# Values estimated by a neural network for possibly hypothetical materials (not first-principles results)

amorphous GeZrO3 on GaN
functional: ML-r2SCAN with hybrid band edges
remark: a learned potential made the glass; this method failed a lab check
electron barrier height: 1.40 eV

amorphous Al0.5Zr0.5O1.07N0.46 on SiGe
functional: ML-r2SCAN with hybrid band edges
remark: a learned potential made the glass; this method failed a lab check
electron barrier height: 1.28 eV

amorphous La0.7Ca0.3O1.35 on monolayer MoS2
functional: ML-r2SCAN with hybrid band edges
remark: a learned potential made the glass; this method failed a lab check
electron barrier height: 3.61 eV

amorphous Ga0.7Hf0.3O1.65 on Si
functional: ML-r2SCAN with hybrid band edges
remark: a learned potential made the glass; this method failed a lab check
electron barrier height: 0.15 eV

amorphous Ho2O3 on GaN
functional: ML-r2SCAN with hybrid band edges
remark: a learned potential made the glass; this method failed a lab check; 4f levels left out
electron barrier height: 1.23 eV

amorphous Hf0.9In0.1O1.95 on Ge7Sn
functional: ML-r2SCAN with hybrid band edges
remark: a learned potential made the glass; this method failed a lab check
electron barrier height: 2.74 eV

amorphous Si0.8Sc0.2O1.9 on SiGe
functional: ML-r2SCAN with hybrid band edges
remark: a learned potential made the glass; this method failed a lab check
electron barrier height: 3.32 eV

amorphous Zr0.6Al0.4O1.1N0.47 on 4H-SiC
functional: ML-r2SCAN with hybrid band edges
remark: a learned potential made the glass; this method failed a lab check
electron barrier height: 0.02 eV

amorphous Ta0.7La0.3O1.6N0.4 on AlGaAs2
functional: ML-r2SCAN with hybrid band edges
remark: a learned potential made the glass; this method failed a lab check
electron barrier height: 0.45 eV

amorphous Tm0.8Zr0.2O1.6 on GaN
functional: ML-r2SCAN with hybrid band edges
remark: a learned potential made the glass; this method failed a lab check; 4f levels left out
electron barrier height: 1.50 eV

amorphous Hf3N4 on InAs
functional: ML-r2SCAN with hybrid band edges
remark: a learned potential made the glass; this method failed a lab check
electron barrier height: 1.87 eV

amorphous Lu0.6B0.4O1.5 on Si3Ge
functional: ML-r2SCAN with hybrid band edges
remark: a learned potential made the glass; this method failed a lab check
electron barrier height: 2.51 eV